Estimates for ideal, clean interfaces

crystal, method, separation work [J/m^2]
I4/mmm NbGa3(001) on Cmcm HfSi2(010), estimated r2SCAN+rVV10, 4.2
tetragonal dimolybdenum nitride (001)/hexagonal PtSn (10-10) interface, estimated r2SCAN+rVV10, 1.9
hexagonal PtSb (10-10)/cubic Co₂MnGa (100) interface, estimated r2SCAN+rVV10, 2.6
trigonal AgScSe₂ (0001)/tetragonal Ca₄As₂O (101) interface, estimated r2SCAN+rVV10, 1.6